1. tetragonal Ga₄GeSb₂Te (I-42m), Mg(Ga): ML-DD-RSH-CAM (remark: further charges may be stable) charge-state transition level (0/-) referenced to the VBM 0.0 eV
2. orthorhombic InNaTeS (I2₁2₁2₁): ML-r²SCAN+rVV10 isotope-pure κ_ph at T = 300 K, averaged over directions (BTE, r2SCAN) 1.0 W/(m·K)
3. CsK4ReO6 (C2/m): ML-hybrid DFT (HSE06) estimated electronic band gap 3.7 eV
4. amorphous SiO2/HfO2 with an oxide layer of 75% Zr and 25% Tc: ML-DFT (r2SCAN) (remark: a learned potential made the glass; this method failed a lab check; the HfO2 is largely crystalline) V_t shift -0.21 V
5. interface of β-(In₀.₁₂₅Ga₀.₈₇₅)₂O₃ with β-(Al₀.₇₅Ga₀.₂₅)₂O₃ on a (010) β-Ga₂O₃ substrate: an ML model of a dielectric-dependent hybrid+SOC (remark: this method failed a lab check) E_c(β-Al₁.₅Ga₀.₅O₃) - E_c(β-In₀.₂₅Ga₁.₇₅O₃) 1.7 eV
6. orthorhombic InCs₂Ge₄As₇ (Pmn2₁): ML-r²SCAN+rVV10 E_form -0.3 eV atom⁻¹
7. trigonal MnHgTeO₆ (P312): ML-r²SCAN+U hole mass 2.4 mₑ
8. amorphous B92Nb8 oxide: ML-r²SCAN with HSE06's shift (remark: a learned potential made the glass; this method failed a lab check) estimated optical band gap E_g from the Tauc plot 5.2 eV
9. triclinic Ca₄SrBa₃B₃O₉F₇ (P-1): ML-DFT (r2SCAN) electron effective mass 0.6 mₑ
10. I-42d ZnSiAs2(100) on Pbam Ca2SnO4(111): ML-r²SCAN+rVV10 with HSE06 band edges E_v(ZnSiAs₂) - E_v(Ca₂SnO₄) 3.0 eV
11. orthorhombic Mn₃O₄N (Imm2): ML-DFT-PBEsol E_form -1.3 eV atom⁻¹
12. interface of MgSe with InAlAs (37.5% In) on a (110) GaAs substrate: ML-HSE06+SOC (remark: this method failed a lab check) E_c(In₀.₃₇₅Al₀.₆₂₅As) - E_c(MgSe) -0.1 eV
13. elpasolite BiKRb₂F₆: ML-DFT (r2SCAN) bulk elastic modulus 34 GPa
14. P42/mnm TaO2(100) on P63/mmc Ta3AlC2(0001): ML-r²SCAN+rVV10 (remark: this method failed a lab check) work of separation W_sep 3.0 J/m^2
15. Y3PS2 (C2/m): ML-hybrid DFT (HSE06) estimated electronic band gap 0.0 eV
16. amorphous Hf₀.₅₉Sr₀.₂₆Zr₀.₁₅O₀.₇N₀.₇: ML-r²SCAN+rVV10 (remark: a learned potential made the glass) E-modulus 113 GPa
17. orthorhombic USm₂Se₅ (Pnma), (011) surface: ML-r²SCAN+rVV10 (remark: 4f levels left out) VBM depth below vacuum 4.8 eV
18. orthorhombic Rh₃Si (Pbam): ML-DFT (r2SCAN) unscreened plasma frequency ω_p from the r²SCAN functional 3.1 eV
19. amorphous Ga₂O₃–TiO₂–SiO₂ (60 mol% Ga₂O₃, 27.2 mol% TiO₂, 12.8 mol% SiO₂): ML-r²SCAN+rVV10 (remark: a learned potential made the glass) mass density 4.7 g/cc
20. I4/mmm Sr2TiO4(001) on Pnma Sb2Se3(100): ML-r²SCAN+rVV10 with HSE06 band edges E_v(Sr₂TiO₄) - E_v(Sb₂Se₃) 0.0 eV
21. RuAl(110)/Ti-ended TiB₂(0001) (aluminium diboride type) stack: ML-r²SCAN+rVV10 (remark: this method failed a lab check) work of separation W_sep 5.2 J/m^2
22. Ru₃W/ZrO₂ interface: ML-DFT (r2SCAN) (remark: a learned potential made the glass; this method failed a lab check) EWF 4.4 eV
23. MoO₃(100) on SrP(10-10): ML-r²SCAN+rVV10 (remark: this method failed a lab check) work of separation W_sep 1.6 J/m^2
24. GeAsSe(001) on ZrCoBi(110): ML-r²SCAN+rVV10 (remark: this method failed a lab check) work of separation W_sep 1.2 J/m^2